1. Co₆Sb₈IrPdS₈ [P-3m1]: ML-r2SCAN bulk modulus 114 GPa
2. Gd₂Sn₂O₇ [C2/m]: ML-r2SCAN bulk modulus 111 GPa